The following values are all machine-learning estimates of the named functional's results, rather than calculations or measurements. Some random noise has been added.

Here the defect-pair binding energy (all species neutral, positive for attraction) for one P atom in place of a host Ge atom immediately neighbouring Re on the Si sublattice in SiGe is given by surrogate HSE06 as about 1.8 eV.
Surrogate HSE06 predicts the pairing energy (isolated neutral defects minus neutral pair, positive if bound) for a single Cu interstitial as a nearest neighbour of a substitutional La atom in silicon to be about 2.5 eV.
For a system consisting of the nearest-neighbour configuration of one Cl atom in place of a host Si atom and the Ta interstitial in silicon, the surrogate HSE06 binding energy (neutral pair relative to its separate neutral parts, positive if bound) is 2.1 eV.
The defect-defect binding energy that surrogate HSE06 assigns to substitutional Ga on the Si site as a nearest neighbour of Re occupying one Ge site in SiGe, ordered as zinc blende (the real alloy is random) (remark: all defects neutral) is -0.1 eV.
For the F_i defect added to a vacancy with two Zn on neighbouring lattice sites in Si (Fd-3m), the trap binding energy (last interstitial only, all species neutral, positive if trapped) at the surrogate HSE06 level of theory is about 2.98 eV.
With surrogate HSE06, the pair binding energy for a complex of C occupying one Ge site and an interstitial Cl atom at nearest-neighbour separation in Ge (Fd-3m) (remark: all defects neutral) is 0.3 eV.
We consider the Ti_i defect added to a vacancy whose nearest neighbours include four Sb in silicon, for which the surrogate HSE06 interstitial detachment energy (cost of moving the added interstitial far from the cluster, all species neutral) is about 1.4 eV.
Our surrogate HSE06 estimate of the complex binding energy (sum of the two neutral formation energies minus that of the neutral pair) for a complex of interstitial Hf and F occupying one Ge site at nearest-neighbour separation in SiGe, ordered as zinc blende (the real alloy is random) is 3.2 eV.
In the case of the first-neighbour pair formed by a single Nb atom replacing Si and substitutional S on the Si site in SiGe, ordered as zinc blende (the real alloy is random), the association energy (energy released on pairing, with all species neutral) from surrogate HSE06 is 0.99 eV.
